1. Mg2GaN (P63/mmc): ML-PBEsol + SOC phonon-limited resistivity at 300 K 40.5 μΩ cm
2. NiHg (P-31m, No. 162): ML-r2SCAN phonon-limited resistivity at 300 K 9.8 μΩ cm
3. Mn<sub>2</sub>Ir<sub>3</sub>Al<sub>2</sub> (I4/mmm, No. 139): ML-r2SCAN phonon-limited resistivity at 300 K 22.4 μΩ cm
4. Sc<sub>3</sub>Rh<sub>2</sub>In<sub>3</sub> (P-62m, No. 189): ML-r2SCAN phonon-limited resistivity at 300 K 30.8 μΩ cm
5. CsPd<sub>3</sub>B (P6/mmm, No. 191): ML-PBEsol + SOC phonon-limited resistivity at 300 K 17.6 μΩ cm
6. SrTa2Zn2 (Cmmm): ML-PBEsol phonon-limited resistivity at 300 K 38.3 μΩ cm
7. Ti<sub>2</sub>Ga<sub>5</sub>Fe<sub>5</sub>Ni<sub>2</sub> (Cm, No. 8): ML-r2SCAN phonon-limited resistivity at 300 K 68 μΩ cm
8. Hf<sub>6</sub>IrSe<sub>2</sub> (P-62m, No. 189): ML-PBEsol + SOC phonon-limited resistivity at 300 K 59 μΩ cm
9. PrOs<sub>2</sub>Ge<sub>2</sub> (I4/mmm, No. 139): ML-r2SCAN phonon-limited resistivity at 300 K 21.8 μΩ cm
10. NiAs (Pnma, No. 62): ML-r2SCAN phonon-limited resistivity at 300 K 20.0 μΩ cm
11. YCu<sub>2</sub>Ni<sub>6</sub>Mo (Cmmm, No. 65): ML-r2SCAN phonon-limited resistivity at 300 K 26.5 μΩ cm
12. Nb<sub>2</sub>CdN (P6<sub>3</sub>/mmc, No. 194): ML-r2SCAN phonon-limited resistivity at 300 K 32.2 μΩ cm